{"formula": "La3SiY13Yb2", "sg": "P6_3/mmc", "xc": "ML-r²SCAN", "G [GPa]": 23.8}
{"formula": "In2LaMn2", "sg": "P2_1/c", "case": "(001) face", "xc": "ML-r²SCAN", "E_vac − E_F [eV]": 3.68}